melt-quenched amorphous Zr₀.₈₉La₀.₁₁O₁.₄₁₅N₀.₃₅₄ / ML-r2SCAN (remark: a learned potential made the glass) / low-frequency dielectric constant 27
CuIn₂V₅ (space group #139) / ML-r2SCAN / incompressibility 115 GPa
CaTi0.5Ge0.5O3/LaAl0.75Sc0.25O3 on K0.5Ag0.5NbO3(001) / an ML model of a dielectric-dependent hybrid + spin-orbit coupling (remark: this method failed a lab check) / ΔEv (first layer relative to the second layer) -0.1 eV
NdNi₅Sn (space group #194) / ML-r2SCAN (remark: 4f levels left out) / predicted energy band gap 0.0 eV